Cr4Si4Ag12MoIr3 (F-43m, no. 216) by ML-r2SCAN => logarithmic volume derivative of the magnetic moment 0.60